At the ML-r2SCAN+rVV10 level, Ga2SiTe5 [P43] shows an E_form of -0.23 eV/atom.
According to ML-r2SCAN meta-GGA, Ca₃Y₂Ge₄ [#12] has an E_form of -0.78 eV/atom.